Rough figures, taken from calculations and perturbed at random

monoclinic HfO2, Ta_Hf substitutional defect immediately neighbouring N at a site normally held by O
functional: approximate HSE06
remark: the host may rearrange around N_O–Ta_Hf(+5)
charge-conserving binding energy for N_O(+4) + Ta_Hf(+1) → N_O–Ta_Hf(+5): -1.37 eV